Note: every value here is a machine-learned estimate of the named method's result; none was calculated or measured. Some random noise has been added.

This section concerns an extra Cu atom between lattice sites at the plane of contact between Ni3Ge and Si(001) (remark: an idealized interface), whose dopant segregation energy in estimated r2SCAN is -1.5 eV.
The value we adopt for the estimated HSE06 neutral-pair binding energy of one Zr atom in an interstitial position immediately neighbouring the Hf_Ge substitutional defect in Ge (Fd-3m) is 1.3 eV.
According to estimated r2SCAN+rVV10, the separation energy per unit area (after relaxation, impurity kept on the side that minimizes the energy) for the TiN(001)/HfSi(111) (FeB structure) boundary decorated with 9.3 atoms of O per square nanometre (remark: this method has passed no lab check, and failed one on pairs that react) equals 1.14 J/m2.
Entry for the Sn(100)/β-gallia-type Al2O3(100) stack with F at 0.60 monolayer coverage between the layers (remark: this method failed a lab check: a work of adhesion's change between two substrates): estimated r2SCAN+rVV10 relaxed work of adhesion = 0.3 J/m².
The estimated HSE06 binding energy (energy released when two neutral defects form a neutral pair) for one P atom in place of a host Ge atom directly beside a single Se atom replacing Ge in SiGe is 0.65 eV.
According to estimated HSE06, the complex binding energy (sum of the two neutral formation energies minus that of the neutral pair) for Cr substituting for Zn paired with a vacancy left by a missing Se atom at nearest-neighbour distance in ZnSe (F-43m) equals 0.65 eV.
The estimated HSE06 data give the neutral-pair binding energy for a defect pair in SiGe with Ni occupying one Si site next to Na at an interstitial site as 1.8 eV.
Estimated HSE06 puts the binding energy (separated minus paired, all defects neutral) for the nearest-neighbour pair of Zn substituting for Zr and substitutional Li on the Si site in zircon, ZrSiO4 at about -0.08 eV.
Going by estimated HSE06, the defect-pair binding energy for the Ti adatom adjacent to an added N atom on top of the layer in monolayer MoTe2 (remark: all defects neutral) should be 0.86 eV.
What does estimated HSE06 give for the pair binding energy (energy of the isolated neutral defects minus that of the neutral pair) of the nearest-neighbour configuration of a single N interstitial and P substituting for O in ZrO2 (P21/c)? 1.5 eV.
The predicted binding energy (separated minus paired, all defects neutral) for a single Sr atom replacing Mo and Au on the Mo sublattice side by side in bulk 2H-MoS2, using estimated HSE06, is about 1.0 eV.
Note that the estimated HSE06 defect-defect binding energy for the nearest-neighbour pair of the As_Ge substitutional defect and an interstitial N atom in SiGe (remark: all defects neutral) is 1.0 eV.
In the case of the Pb(111)/MgO(110) (rock salt structure) interface with a sheet density of 8.0e14 N atoms per cm² (remark: this method failed a lab check: a work of adhesion's change between two substrates), the relaxed film-substrate work of separation from estimated r2SCAN+rVV10 is 0.2 J/m².
With exchange and correlation described by estimated HSE06, the pair binding energy for the nearest-neighbour pair of an added Pt atom on top of the layer and substitutional As on the S site in monolayer MoS2 (remark: all defects neutral) is 2.0 eV.
In estimated r2SCAN, the interfacial work of separation associated with Au(111) deposited over 1.8 atoms/nm² of Si on SnO2(101) (rutile structure) (remark: not checked against measurements) is 0.2 J/m².
At the estimated HSE06 level, the binding energy (separated minus paired, all defects neutral) for the nearest-neighbour configuration of interstitial Ag and a single Al interstitial in Ge is about 1.1 eV.
Q: What is the estimated r2SCAN+rVV10 relaxed separation work for scheelite-type HfGeO4(001) covered first with S at 1/3 monolayer coverage and then with Au(001) (remark: this method failed a lab check: a work of adhesion's change between two substrates)? A: about 0.4 J/m².
